At the ML-DFT (r2SCAN) level, Sn$_2$AgZn$_5$Al$_2$Ca (P3m1) shows a plasma frequency of 5.02 eV. At the ML-DD-RSH-CAM level, an oxygen atom occupying a phosphorus lattice site (O$_\text{P}$) in AlSiP$_3$ (Pnma) (remark: further charges may be stable) shows a transition level above valence band (+1/0) of 0.73 eV. According to ML-r2SCAN+rVV10, PuScSe (P4/nmm) has a formation energy of -1.32 eV per atom. According to ML-HSE06 on a learned potential's paths, oxygen diffusing interstitially in WFr$_2$O$_4$ (I4/mmm) (path: the easiest) has a migration barrier of 0.97 eV.